A fitted model's guesses for possibly hypothetical materials (not simulated directly)

We ran ML-r2SCAN on a (01-12)-oriented surface of lead antimonate (Pb2Sb2O7) (space group P3_121) and found that its IP is 6.02 eV.